Machine-learning estimates, not calculations

* LiPd(0001) [P-6m2]/GeTe(111) [Fm-3m] interface: estimated r2SCAN+rVV10 (remark: this method failed a lab check: work of separation) ideal work of separation (W_sep) 1.44 J m⁻²
* TiC(100) [Fm-3m]/HfO2(100) [Pca2_1] interface: estimated r2SCAN+rVV10 (remark: this method failed a lab check: work of separation) ideal work of separation (W_sep) 1.98 J m⁻²
* Bi(0001) on La2SiO5(100) (X1 oxyorthosilicate structure): estimated r2SCAN+rVV10 (remark: this method failed a lab check: a work of adhesion's change between two substrates) separation work 0.43 J m⁻²
* Pd(001)/Pd2Si(11−21) interface: estimated r2SCAN+rVV10 (remark: this method has passed no lab check, and failed one on pairs that react) separation work 3.64 J m⁻²
* LuPd(100) [Pm-3m]/SmRh(100) [Pm-3m] interface: estimated r2SCAN+rVV10 ideal work of separation (W_sep) 4.46 J m⁻²
* HfMo2(100) [Fd-3m]/Rh(100) [Fm-3m] interface: estimated r2SCAN+rVV10 ideal work of separation (W_sep) 5.82 J m⁻²
* Pd(001)/YPO4(100) interface: estimated r2SCAN+rVV10 (remark: this method failed a lab check: a work of adhesion's change between two substrates) separation work 0.92 J m⁻²
* Cmc21 Mg2PN3(100) on C2/c Ta2O5(100): estimated r2SCAN+rVV10 ideal work of separation (W_sep) 2.5 J m⁻²
* MoO2(101) [P4_2/mnm]/CsO(011) [Immm] interface: estimated r2SCAN+rVV10 (remark: this method failed a lab check: work of separation) ideal work of separation (W_sep) 0.54 J m⁻²
* TbZn(100) [Pm-3m]/SiO2(110) [I-42d] interface: estimated r2SCAN+rVV10 (remark: this method failed a lab check: work of separation) ideal work of separation (W_sep) 3.26 J m⁻²
* CoSn(20-21) [P6/mmm]/HgIn(10-14) [R-3m] interface: estimated r2SCAN+rVV10 ideal work of separation (W_sep) 1.77 J m⁻²
* Ti2C(100) [Fd-3m]/Ir(100) [Fm-3m] interface: estimated r2SCAN+rVV10 ideal work of separation (W_sep) 5.27 J m⁻²
* Fm-3m DyH2(110) on Fm-3m KCl(110): estimated r2SCAN+rVV10 (remark: this method failed a lab check: work of separation) ideal work of separation (W_sep) 0.39 J m⁻²
* Cu2SnTe3(101) [Imm2]/TiSi2(010) [Fddd] interface: estimated r2SCAN+rVV10 ideal work of separation (W_sep) 1.34 J m⁻²
* F-43m BP(111)B on Fm-3m Li2O(111): estimated r2SCAN+rVV10 ideal work of separation (W_sep) 1.35 J m⁻²
* Ir(001) on ZnF2(110) (rutile structure): estimated r2SCAN+rVV10 (remark: this method failed a lab check: a work of adhesion's change between two substrates) separation work 0.8 J m⁻²
* LiGa(111) [Fd-3m]/RbHoO2(10-14) [R-3m] interface: estimated r2SCAN+rVV10 (remark: this method failed a lab check: work of separation) ideal work of separation (W_sep) 0.9 J m⁻²
* Pmmn Cu3Al(001) on P63/mcm Y5Si3(10-10): estimated r2SCAN+rVV10 ideal work of separation (W_sep) 2.82 J m⁻²
* CoGa(110) [Pm-3m]/BaTe2(112) [I4/mcm] interface: estimated r2SCAN+rVV10 (remark: this method failed a lab check: work of separation) ideal work of separation (W_sep) 1.13 J m⁻²
* P-3m1 SrMg2As2(10-11) on P-3m1 SrZn2As2(10-11): estimated r2SCAN+rVV10 ideal work of separation (W_sep) 1.26 J m⁻²
* VN(100) [Fm-3m]/Y5Si3(10-10) [P6_3/mcm] interface: estimated r2SCAN+rVV10 ideal work of separation (W_sep) 2.29 J m⁻²
* C2/m TaAs2(10-1) on Pm-3m ScRh3(100): estimated r2SCAN+rVV10 ideal work of separation (W_sep) 3.52 J m⁻²
* Hf(0001)/Si-terminated Mo3Si(110) interface: estimated r2SCAN+rVV10 (remark: this method has passed no lab check, and failed one on pairs that react) separation work 4.08 J m⁻²
* Fm-3m Ca(111) on P63/mmc AlTi4N3(0001): estimated r2SCAN+rVV10 ideal work of separation (W_sep) 2.29 J m⁻²
* RbO(011) [Immm]/ScNbO4(110) [P2/c] interface: estimated r2SCAN+rVV10 ideal work of separation (W_sep) 0.34 J m⁻²
* R-3m Ge4As2Te7(0001) on P63/mmc GaS(0001): estimated r2SCAN+rVV10 ideal work of separation (W_sep) 0.22 J m⁻²
* P6/mmm SrPd5(10-10) on Pm-3m ScRh3(100): estimated r2SCAN+rVV10 ideal work of separation (W_sep) 3.67 J m⁻²
* CaTi2O4(001) [Cmcm]/Mo3Ge(100) [Pm-3n] interface: estimated r2SCAN+rVV10 ideal work of separation (W_sep) 2.13 J m⁻²
* Au(001)/V2C(110) interface: estimated r2SCAN+rVV10 (remark: this method has passed no lab check, and failed one on pairs that react) separation work 3.45 J m⁻²
* P2/c ZnWO4(111) on C2/c LuNbO4(110): estimated r2SCAN+rVV10 ideal work of separation (W_sep) 1.08 J m⁻²
* R-3m Y2C(0001) on P-3m1 Hf2N2S(01-11): estimated r2SCAN+rVV10 (remark: this method failed a lab check: work of separation) ideal work of separation (W_sep) 1.95 J m⁻²
* Hf5Ge3(0001) [P6_3/mcm]/Ni3N(0001) [P6_322] interface: estimated r2SCAN+rVV10 ideal work of separation (W_sep) 4.59 J m⁻²